At the ML-DFT-HSE06 level, Ag₃TiBr₂F₆ (C2/m) shows an estimated band gap of 0.00 eV.